Properties predicted by machine learning for known or invented materials

ML-r2SCAN+rVV10 and r2SCAN gives Hg4GeSe3S3 (P1) a total infrared intensity of 2737 km/mol. ML-r2SCAN+U and HSE06 gives SrMn(NO3)2 (P21/c) a total infrared intensity of 5018 km/mol. ML-r2SCAN predicts that Ba2(SeO4)(OH)2 (C2/c) has a total infrared intensity of 4638 km/mol. ML-r2SCAN predicts that Rb2H2SnO4 (P-1) has a total infrared intensity of 6427 km/mol. ML-r2SCAN predicts that strontium orthotellurate (P21/c, monoclinic) has a total infrared intensity of 6332 km/mol. ML-r2SCAN+U+rVV10 and HSE06 gives cesium neptunium chloride (Cs3Np2Cl9) (R-3c, rhombohedral) a total infrared intensity of 1743 km/mol. ML-r2SCAN predicts that Be3ZnO4 (Pmn21) has a total infrared intensity of 6149 km/mol. ML-r2SCAN gives BaSc2(MoO3)4 (P-1, triclinic) a total infrared intensity of 21464 km/mol. ML-r2SCAN gives Sr2B2O5 (P-1) a total infrared intensity of 6561 km/mol. ML-r2SCAN+rVV10 and r2SCAN predicts that Ag3SbTe2S2 (C2, monoclinic) has a total infrared intensity of 1342 km/mol. ML-r2SCAN+rVV10 and r2SCAN predicts that SrAu2SiSe3S (P1, triclinic) has a total infrared intensity of 1632 km/mol. ML-r2SCAN and HSE06 predicts that RbIn(SO4)2 (C2/m) has a total infrared intensity of 7219 km/mol.